Output of a DFT surrogate for materials that may not exist (not first-principles results).

1. MnNp2O6 (space group Fmmm): ML-DFT-r2SCAN energy of formation -3.08 eV per atom
2. amorphous As14Sb53Te33: ML-r²SCAN+rVV10 (remark: a learned potential made the glass) density 5.95 g/cm³